ML-HSE gives C on N's site in Al3O3N (space group R-3m) (remark: further charges may be stable) a (-1/0) charge transition level below the CBM of 3.01 eV.
ML-r2SCAN with HSE06 band edges gives the point defect N_O in ordered In1.5Al0.5O3 (space group R-3) (remark: further charges may be stable) a (-1/0) charge transition level below the CBM of 1.32 eV.
ML-r2SCAN with HSE06 band edges gives the point defect N_O in TlKO2 (space group R-3m) (remark: further charges may be stable) a (-1/0) charge transition level below the CBM of 0.49 eV.
ML-r2SCAN with HSE06 band edges gives the point defect F_S in ordered ZnTe0.5S0.5 (space group Cm) (remark: further charges may be stable) a (-1/0) charge transition level below the CBM of 0.76 eV.